## La2OSn(1 0 1) surface in Pnma, no. 62
ML-RPBE results
RPBE adsorption energy of H: -0.6 eV